Estimated by a model fitted to DFT

With ML-r²SCAN+rVV10, we obtain for an Ir3Si(110)/ruthenium diboride (110) stack a work of separation of 4.8 J/m².
Calculations on Fm-3m BaSe(100) on P4/nmm WO3(001) with ML-r²SCAN+rVV10 yield a work of separation of 0.4 J/m².
Calculations on P-4m2 AlGaAs2(001) [zincblende (100)] on I41/a SrZnF4(001) with ML-r²SCAN+rVV10 yield a work of separation of 0.9 J/m².
With ML-r²SCAN+rVV10, we obtain for the yttrium(0001)/titanium dioxide (001) (anatase type) interface (remark: this method failed a lab check: a work of adhesion's change between two substrates) a work of separation of 2.8 J/m².
With ML-r²SCAN+rVV10, we obtain for a NdGa2(10-12)/zirconium(0001) stack a work of separation of 2.8 J/m².
With ML-r²SCAN+rVV10, we obtain for a BaAg2(011)/HoHg(111) stack a work of separation of 1.5 J/m².
Calculations on a sodium azide (01-12)/zinc pyrovanadate (021) stack with ML-r²SCAN+rVV10 yield a work of separation of 0.3 J/m².
Calculations on a strontium manganite (111)/hexagonal gallium nitride (10-10) stack with ML-r²SCAN+rVV10 yield a work of separation of 2.2 J/m².